Estimated by a model fitted to DFT

At the ML-DFT-HSE06 level, Al on W's site next to a vacancy of W in 2H-WS2 in P63/mmc shows a binding energy (positive if they attract) (between neutral defects) of 1.03 eV.
According to ML-DFT-HSE06, Hᵢ–Kᵢ in zinc-blende indium(III) phosphide (remark: shallow levels aren't counted) has a transition level above valence band (+2/0) of 0.92 eV.
According to surrogate DFT-r2SCAN, diffusion of Si-site Ba via Si vacancies in C54 titanium disilicide has a migration barrier of 1.99 eV.
At the ML-DFT-r2SCAN level, diffusion of N-site O via N vacancies in wurtzite aluminium nitride (q = 0) shows a migration barrier of 4.84 eV.
According to estimated DFT-HSE06, Re_Hf–Zr_Hf in m-hafnium dioxide has a binding energy (positive if they attract) (Fermi level at the conduction band's bottom) of -0.1 eV.
According to ML-predicted DFT-HSE06, I_O–V_Ge in rutile germanium oxide (remark: shallow levels aren't counted) has a transition level below conduction band (+3/+2) of 2.81 eV.
According to estimated DFT-r2SCAN, Pd migration by the interstitial mechanism in BN in F-43m (zinc-blende, charge +2) has a migration barrier of 2.11 eV.
According to ML-DFT-HSE06, Mg_Ga–N_As in CuAu-type In₀.₅Ga₀.₅As (an ordered alloy) has a binding energy (positive if they attract) (Fermi level at the conduction band's bottom) of 0.76 eV.
According to ML-predicted DFT-r2SCAN, In migration by the interstitial mechanism in SiC in F-43m (3C, charge 0) has a migration barrier of 2 eV.
At the ML-predicted DFT-HSE06 level, Fe on Zn's site next to Fe on Zn's site in wurtzite ZnO in P63mc shows a binding energy (positive if they attract) (Fe_Zn(0) + Fe_Zn(+1) → Fe_Zn–Fe_Zn(+1)) of 0.23 eV.
At the surrogate DFT-HSE06 level, Be_Ge–O_Ge in zinc-blende Si₀.₅Ge₀.₅ (an ordered alloy) shows a binding energy (positive if they attract) (Be_Ge(-2) + O_Ge(+2) → Be_Ge–O_Ge(0)) of 1.24 eV.
At the ML-estimated DFT-HSE06 level, Y_Ti–Crᵢ in anatase (titania) shows a binding energy (positive if they attract) (Y_Ti(-1) + Cr_i(+3) → Y_Ti–Cr_i(+2)) of 0.39 eV.
According to ML-predicted DFT-HSE06, Re_Si–S_O in alpha-quartz silicon dioxide in P3₂21 (remark: shallow levels aren't counted) has a transition level above valence band (+1/0) of 4.27 eV.
According to ML-DFT-HSE06, C_O–Sr_Zr in monoclinic ordered Hf₀.₅Zr₀.₅O₂ in Pc (an ordered alloy) has a binding energy (positive if they attract) (C_O(+6) + Sr_Zr(-2) → C_O–Sr_Zr(+4)) of 2.8 eV.
According to surrogate DFT-HSE06, Mg_In–Te_O in bixbyite indium sesquioxide in Ia3̄ has a binding energy (positive if they attract) (between neutral defects) of 1.44 eV.
According to ML-DFT-HSE06, Mo_Ga–S_O in monoclinic gallia has a binding energy (positive if they attract) (Fermi level at the conduction band's bottom) of 0.06 eV.
According to surrogate DFT-r2SCAN, diffusion of interstitial Ga in wurtzite beryllia (q = +3) has a migration barrier of 1.55 eV.
At the ML-estimated DFT-r2SCAN level, diffusion of interstitial Cr in diamond-cubic carbon (q = +2) shows a migration barrier of 2.38 eV.
At the ML-predicted DFT-r2SCAN level, diffusion of interstitial P in zinc-blende cadmium(II) telluride (q = +3) shows a migration barrier of 0.98 eV.
According to ML-DFT-HSE06, Ga on O's site next to In on Al's site in theta-Al2O3 in C2/m has a binding energy (positive if they attract) (Ga_O(0) + In_Al(0) → Ga_O–In_Al(0)) of 0.43 eV.
According to estimated DFT-HSE06, diffusion of interstitial Sn in rhombohedral lanthanum aluminum oxide (q = +4) has a migration barrier of 2.22 eV.
According to ML-DFT-HSE06, Si_Ga–Beᵢ in wurtzite gallium(III) nitride has a binding energy (positive if they attract) (Fermi level at the valence band's top) of -0.97 eV.
At the surrogate DFT-r2SCAN level, diffusion of Si-site La via Si vacancies in fluorite-type nickel disilicide shows a migration barrier of 2.22 eV.
According to estimated DFT-HSE06, Bi at a substitutional site neighboring a vanadium interstitial in diamond cubic elemental silicon has a binding energy (positive if they attract) (Fermi level at the valence band's top) of -0.58 eV.
According to ML-predicted DFT-HSE06, a vacancy of Zr next to interstitial Cu in ZrSiO4 in I41/amd (remark: shallow levels aren't counted) has a transition level above valence band (+2/+1) of 0.45 eV.
According to ML-estimated DFT-HSE06, Pt migration by the interstitial mechanism in MgO in Fm-3m (rock-salt, charge +2) has a migration barrier of 1.29 eV.
At the ML-predicted DFT-HSE06 level, Cu_Ca–Ta_Ca in alpha-calcium difluoride (remark: shallow levels aren't counted) shows a transition level above valence band (0/-1) of 8.06 eV.
According to surrogate DFT-HSE06, Hf_Si–La_Si in beta-trisilicon tetranitride has a binding energy (positive if they attract) (Hf_Si(0) + La_Si(-1) → Hf_Si–La_Si(-1)) of 0.2 eV.
According to ML-estimated DFT-r2SCAN, diffusion of interstitial Sn in zinc-blende gallium(III) phosphide (q = +1) has a migration barrier of 1.18 eV.
At the estimated DFT-HSE06 level, C on O's site next to In on Cu's site in Cu2O in Pn-3m shows a binding energy (positive if they attract) (C_O(-1) + In_Cu(0) → C_O–In_Cu(-1)) of 0.93 eV.
According to surrogate DFT-HSE06, As_Zn–Zr_Zn in cubic zinc telluride (ZnTe) in F4̄3m has a binding energy (positive if they attract) (As_Zn(+1) + Zr_Zn(+2) → As_Zn–Zr_Zn(+3)) of -0.37 eV.
At the surrogate DFT-HSE06 level, B_Sn–Ti_Sn in rutile stannic oxide shows a binding energy (positive if they attract) (B_Sn(+1) + Ti_Sn(0) → B_Sn–Ti_Sn(+1)) of 0.55 eV.